compound; method; remark; electron barrier height [eV]
ErPt3 on Si(001), with segregated Te; ML-r2SCAN with HSE06 band edges; "this method failed a lab check; 4f levels left out"; 0.44
MgIn on ZnSe(001); ML-r2SCAN with HSE06 band edges; this method failed a lab check; 0.45
Nb3In on InP(001); ML-r2SCAN with HSE06 band edges; this method failed a lab check; 0.33
LaNi3 on Cd2SeTe(110); ML-r2SCAN with HSE06 band edges; this method failed a lab check; -0.40
Cr3Ge on InAs(001); ML-r2SCAN with HSE06 band edges; this method failed a lab check; -0.34
MoB on α-Ga2O3(0001); ML-r2SCAN with HSE06 band edges; this method failed a lab check; 0.58
Mg2La on Si(110), with segregated H; ML-r2SCAN with HSE06 band edges; this method failed a lab check; 0.41
TiGa3 on GaP(001); ML-r2SCAN with HSE06 band edges; this method failed a lab check; 1.11
FeSn on GaP(110); ML-r2SCAN with HSE06 band edges; this method failed a lab check; 1.19
Ta2AlC on InP(001); ML-r2SCAN with HSE06 band edges; this method failed a lab check; 0.20
YH2 on GaAs(110); ML-r2SCAN with HSE06 band edges; this method failed a lab check; 0.46
Ni2Ga3 on Si(110); ML-r2SCAN with HSE06 band edges; this method failed a lab check; 0.52
MoN on Ge(110); ML-r2SCAN with HSE06 band edges; this method failed a lab check; 0.58
Nb3Au2 on AlN(0001); ML-r2SCAN with HSE06 band edges; this method failed a lab check; 2.51
Mg3La on GaN(0001); ML-r2SCAN with HSE06 band edges; this method failed a lab check; 0.52
YPd3 on diamond(001); ML-r2SCAN with HSE06 band edges; this method failed a lab check; 4.38
Hf3Si2 on InAs(110); ML-r2SCAN with HSE06 band edges; this method failed a lab check; -0.44
ZrVSi on AlGaN2(0001); ML-r2SCAN with HSE06 band edges; this method failed a lab check; 0.90
YPd3 on 4H-SiC(000-1); ML-r2SCAN with HSE06 band edges; this method failed a lab check; 1.48
VPt3 on InAlAs2(001); ML-r2SCAN with HSE06 band edges; this method failed a lab check; 0.65
PtTe2 on Ge(110); ML-r2SCAN with HSE06 band edges; this method failed a lab check; 0.58
V3Pd on BAs(001); ML-r2SCAN with HSE06 band edges; this method failed a lab check; 1.12
Ca2In on Si(001), with segregated Ba; ML-r2SCAN with HSE06 band edges; this method failed a lab check; 0.28
VPt2 on β-Ga2O3(010); ML-r2SCAN with HSE06 band edges; this method failed a lab check; 0.46